Estimates for ideal, clean interfaces

crystal	theory	remark	result
trigonal PtSe2(0001) with a cubic Ti3AlC(111) overlayer	surrogate r2SCAN+rVV10	-	work of separation (WoS) 2.12 J/m2
monoclinic SrBiO3(011) with a monoclinic Ba2TiO4(010) overlayer	surrogate r2SCAN+rVV10	-	work of separation (WoS) 1.39 J/m2
NiAl(110)/Sr-ended SrZrO3(101) (orthorhombic perovskite type) interface	surrogate r2SCAN+rVV10	this method failed a lab check: a work of adhesion's change between two substrates	interfacial cleavage energy 1.44 J/m2
cubic Mg2Si(111) with a rhombohedral Sb2Te3(0001) overlayer	surrogate r2SCAN+rVV10	-	work of separation (WoS) 0.7 J/m2
Pm-3m YAg(110) on Fm-3m TiC(100)	surrogate r2SCAN+rVV10	-	work of separation (WoS) 2.42 J/m2
cubic Ca3SnO(100) with a tetragonal Sr4As2O(001) overlayer	surrogate r2SCAN+rVV10	-	work of separation (WoS) 0.82 J/m2
orthorhombic SrNbO3(100) with a cubic Ag(110) overlayer	surrogate r2SCAN+rVV10	-	work of separation (WoS) 1.57 J/m2
C2/m TaAs2(20-1) on P213 PtAl(100)	surrogate r2SCAN+rVV10	-	work of separation (WoS) 1.97 J/m2
cubic Pd(111) with a cubic Ni3Si(111) overlayer	surrogate r2SCAN+rVV10	-	work of separation (WoS) 4.03 J/m2
Pm-3m VRh3(100) on Pnma IrSi(011)	surrogate r2SCAN+rVV10	-	work of separation (WoS) 4.23 J/m2
Fm-3m LuN(100) on P21/m TiS3(10-1)	surrogate r2SCAN+rVV10	-	work of separation (WoS) 0.98 J/m2
trigonal SrZn2As2(0001) with a hexagonal YSF(0001) overlayer	surrogate r2SCAN+rVV10	-	work of separation (WoS) 0.81 J/m2